Calculated results with some random noise added

Substitutional Sb on the Si sublattice beside Pt on the Si site in diamond cubic Si (Fd-3m) was studied in approximate HSE06, where its binding energy (attraction positive) for Pt_Si(0) + Sb_Si(+1) → Pt_Si–Sb_Si(+1) equals 0.12 eV. The As-on-N substitution and Al occupying one Ga site side by side in wurtzite GaN was studied in approximate HSE06, where its fixed-charge binding energy (q = 0) equals -0.3 eV. Within approximate HSE06, the Ti_Hf-Li_i pair in monoclinic HfO2 is found to have an energy gain upon Ti_Hf(+1) + Li_i(+1) → Ti_Hf–Li_i(+2) of 0.23 eV. A nearest-neighbor pair of N at an O site and substitutional F on the O sublattice in theta-Al2O3 (C2/m) was studied in approximate HSE06, where its Fermi-level-dependent binding energy at the valence band's top equals -1.51 eV. S in place of one O atom next to a missing O atom in beta-Ga2O3 was studied in approximate HSE06, where its binding energy (positive if they attract) (between neutral defects) equals -0.22 eV.